According to ML-HSE06 with spin–orbit coupling, In0.125Al0.875As0.3125P0.6875/In0.5Al0.5As0.5P0.5 on GaAs(110) (remark: this method failed a lab check) has a CBO (In0.5Al0.5As0.5P0.5 relative to In0.125Al0.875As0.3125P0.6875) of 0.12 eV.

According to ML-HSE06 with spin–orbit coupling, In0.3125Ga0.6875As/AlAs0.75Sb0.25 on InP(001) (remark: this method failed a lab check) has a CBO (AlAs0.75Sb0.25 relative to In0.3125Ga0.6875As) of 0.67 eV.

At the ML-HSE06 with spin–orbit coupling level, Al0.6875Ga0.3125Sb/Al0.375Ga0.625Sb on GaSb(001) (remark: this method failed a lab check) shows a CBO (Al0.375Ga0.625Sb relative to Al0.6875Ga0.3125Sb) of -0.13 eV.

According to ML-HSE06 with spin–orbit coupling, the In0.375Ga0.625As0.4375Sb0.5625–InAs heterointerface, strained to InP (001) (remark: this method failed a lab check) has a CBO (InAs relative to In0.375Ga0.625As0.4375Sb0.5625) of -0.53 eV.